Within ML-r2SCAN+rVV10, CdBeSe2 (Cm) is found to have a volume of 22.1 Å³ per atom.